A fitted model's guesses for known or invented materials.

Crystal, Symmetry, Method, Remark, Estimated energy band gap [eV]
BBi2Er9Ge2O42Pt2SiSn7, "C2/m, #12", ML-HSE06, 4f levels left out, 3.89
Mg2 N1 Nb1 O5 Ti1, No. 61, ML-GW (G₀W₀@r2SCAN), -, 4.30
C26H34Cl2N2, No. 2, ML-HSE06, -, 3.98
Li2 Te3 Ti1, No. 9, ML-HSE06, -, 0.90
Cu2 O11 Ta4, No. 144, ML-HSE06, -, 2.76
As1 Cs7 Te2, No. 8, ML-DD-RSH-CAM with spin-orbit coupling, -, 1.74
Bi3 Mg12 Rh2 Ru1, No. 12, ML-HSE06, -, 0.00
Hf1 O8 Sr1 Ta2, No. 15, ML-HSE06, -, 5.86
F2 Ga4 O5, No. 12, ML-DD-RSH-CAM with spin-orbit coupling, -, 6.54
Tl3KNp2Te6, C2/m, ML-HSE06, -, 0.63
Ag1 O13 S2 Sr3 Y1 Zr1, No. 40, ML-HSE06, -, 4.40
Ga1 La3 Na4 O16 Sn4, No. 9, ML-DD-r2SCANH with spin-orbit coupling, -, 5.31